Rough figures, taken from calculations and perturbed at random

| crystal | space group | case | theory | remark | result |
|---|---|---|---|---|---|
| wurtzite GaN | P63mc | nearest-neighbor pair of Cd on the Ga site and a Cd atom occupying a Ga site | approximate HSE06 | - | thermodynamic +1/0 level above the valence band 0.23 eV |
| rock-salt MgO | - | Ti on Mg's site next to a vacancy of Mg | approximate HSE06 | - | thermodynamic charge transition level (+1/0) from the valence band 0.38 eV |
| ferroelectric orthorhombic HfO2 | - | complex of a Zr_Hf substitution and a missing O atom | approximate HSE06 | - | -1/-2 level relative to the VBM 5.33 eV |
| InGaZnO4 | P2/m | Al_Ga-N_O pair, an ordered alloy | approximate HSE06 | - | transition level for 0/-1 relative to the VBM 2.32 eV |
| alpha-quartz SiO2 | P3221 | C substituting for Si next to an O_i interstitial | approximate HSE06 | C_Si–O_i(-2) is lower with its parts further apart | transition level above valence band (0/-2) 4.85 eV |
| w-AlN | - | Hf on Al's site next to Zn on Al's site | approximate HSE06 | - | +1/0 level, VBM-referenced 0.64 eV |
| monoclinic ZrO2 | P21/c | F in place of one O atom next to a vacancy on the O site | approximate HSE06 | - | E(+2/+1) − E_VBM 3.52 eV |
| 3C-SiC | F-43m | P_Si-H_i pair | approximate HSE06 | - | +2/0 level relative to the VBM 2.42 eV |
| hafnon, HfSiO4 | - | Al at a Si site beside an Al atom occupying a Si site | approximate HSE06 | the host may rearrange around Al_Si–Al_Si(+2); the host may rearrange around Al_Si–Al_Si(+1) | transition level above valence band (+2/+1) 0.26 eV |
| β-Ga2O3 | - | complex of S on the O sublattice and Zn on the Ga sublattice at nearest-neighbour separation | approximate HSE06 | - | transition level above valence band (+3/+1) 1.52 eV |
| wurtzite ZnO | P63mc | interstitial Zn atom and N at a site normally held by O side by side | approximate HSE06 | - | ε(+2/+1) above the valence band maximum -0.53 eV |
| quartz-type GeO2 | - | nearest-neighbor pair of substitutional N on the O sublattice and Al at a Ge site | approximate HSE06 | Al_Ge–N_O(+2) has rearranged away from the named sites; the host may rearrange around Al_Ge–N_O(+2) | thermodynamic +2/+1 level above the valence band 1.85 eV |
| Hf0.5Zr0.5O2 in hafnia's polar orthorhombic form, with Hf and Zr in alternate (001) planes | - | complex of substitutional Si on the Hf site and the La-on-Zr substitution at nearest-neighbour separation | approximate HSE06 | the host may rearrange around La_Zr–Si_Hf(+1); the host may rearrange around La_Zr–Si_Hf(+2) | (+2/+1) level measured from the valence band maximum 0.98 eV |
| diamond cubic Si | Fd-3m | complex of Ga substituting for Si and a Pt atom occupying a Si site | approximate HSE06 | - | transition level above valence band (+1/0) 0.2 eV |
| bixbyite Sc2O3 | - | V_O-V_Sc pair | approximate HSE06 | - | ε(-2/-3) − E_V 5.12 eV |
| rutile SnO2 | - | Ga on Sn's site next to Ga on Sn's site | approximate HSE06 | - | location of ε(0/-1) above the valence band edge 0.34 eV |
| diamond | - | complex of substitutional Al on the C sublattice and a C atom at an interstitial site | approximate HSE06 | Al_C–C_i(+3) has rearranged away from the named sites; Al_C–C_i(+3) may not be converged; Al_C–C_i(+2) has rearranged away from the named sites | ε(+3/+2) above the valence band maximum 0.83 eV |
| SiGe, ordered as zinc blende (the real alloy is random) | - | V_Ge-V_Ge complex | approximate HSE06 | v_Ge–v_Ge(0) can rearrange into a lower defect; v_Ge–v_Ge(-1) can rearrange into a lower defect | thermodynamic 0/-1 level above the valence band 0.18 eV |
| cubic BN | - | Mg at a B site paired with a H_i interstitial | approximate HSE06 | - | transition level above valence band (0/-2) 4.84 eV |
| cubic GaAs | - | As_Ga-Be_Ga complex | approximate HSE06 | - | ε(+1/0) above the valence band maximum 0.95 eV |
| α-Al2O3 | - | nearest-neighbor pair of a vacant Al site and Ca replacing an Al atom | approximate HSE06 | Ca_Al–v_Al(-1) can rearrange into a lower defect; Ca_Al–v_Al can rearrange into a lower defect | energy of the -1/-2 transition above the valence band top 1.39 eV |